ML-r2SCAN+rVV10 gives Bi(0001) on LaAlO3(10−10) (rhombohedral perovskite structure) (remark: this method failed a lab check) an ideal work of separation of 0.3 J/m^2.
ML-r2SCAN gives EuBS3O12 in C2/c, #15 an effective hole mass of 19 mₑ.
ML-r2SCAN gives melt-quenched amorphous Nb2O5–Bi2O3 (74 mol% Nb2O5, 26 mol% Bi2O3) (remark: a learned potential made the glass) an ε_s of 27.
ML-HSE06 predicts that CsLiMgH4 in R3m, #160 has an optical permittivity ε_opt of 3.2.
ML-r2SCAN+rVV10 predicts that Cs2Ag2CaBr6 in C2/m, #12 has an E_f of -1.5 eV atom⁻¹.
an ML model of the study of a defect (r2SCAN, against HSE06's band edges) predicts that Mn replacing Ga (Mn_Ga) in Ga7BN8 in Cm, #8 (remark: further charges may be stable) has a ΔE_f of the defect at midgap under optimal growth conditions for its formation of 1.0 eV.
ML-HSE06+SOC predicts that the In0.75Al0.25P0.5Sb0.5/In0.9375Al0.0625As0.375P0.625 heterojunction, coherently strained to (001)-oriented In0.375Ga0.625Sb (remark: this method failed a lab check) has an electron barrier from the first layer into the second layer of -0.4 eV.
ML-HSE06+SOC predicts that the GaAs/Ga0.5625In0.4375As heterojunction, coherently strained to (001)-oriented In0.625Al0.375As (remark: this method failed a lab check) has an electron barrier from the first layer into the second layer of -0.2 eV.